These calculated values have been blurred a little, so none is exact.

The entry for the GeSe monolayer/TiTe2 interface records the approximate r2SCAN+rVV10 energy per unit area to separate the interface into unrelaxed slabs as 0.20 J/m2.
Approximate HSE06 hybrid DFT bulk-to-interface segregation energy ΔE_seg (GaAs bulk reference) for the GaAs/Ge(001) heterojunction with Li incorporated interstitially at the interface (sheet concentration of 1.55×10¹⁴ atoms/cm²): -0.24 eV.
The predicted bulk-to-interface segregation energy ΔE_seg (GaN bulk reference) for Sb replacing N at the interface between Al0.25Ga0.75N and the GaN(0001) substrate (sheet concentration of 0.71×10¹⁴ atoms/cm²), using approximate r2SCAN meta-GGA, is about -0.13 eV.
In approximate HSE06 (VASP, on a learned potential's structure, coarse mesh), the E_seg per defect associated with the Ru grain boundary on (11-21) with interstitial hole 1 occupied by C is about -0.64 eV.
Next is Si solute in Ag at 550 K, where approximate r2SCAN meta-GGA puts the segregation energy at the most favorable site at about -0.50 eV.
Property: change in n-type Schottky barrier height; system: antimony replacing germanium at site 3 (surrounded by 2 Ti and 3 Ge) in atomic plane 1 of sample 1 of an amorphous Ti0.50Ge0.50 contact on germanium; approximate r2SCAN (VASP, relaxed) value: -0.10 eV.
Question: For the GaAs/Ge(110) heterojunction with Pb replacing an interfacial Ge atom (sheet concentration of 1.46×10¹⁴ atoms/cm²), what is the shift in band alignment of GaAs with respect to germanium in approximate HSE06 hybrid DFT? Answer: 0.05 eV.
The value we adopt for the approximate HSE06 hybrid DFT association energy for neutral pair from neutral constituents (positive means attraction) of Si on C's site next to interstitial H in 4H-SiC (P63mc) is 1.36 eV.
